Compound; Symmetry; Method; Result
germylsodium; P21/m, No. 11; ML-r2SCAN meta-GGA; r2SCAN high-frequency relative permittivity 3.86
EuTiAlO5; Fd-3m, No. 227; ML-HSE06 hybrid DFT; clamped-ion dielectric permittivity ε(∞) 4.22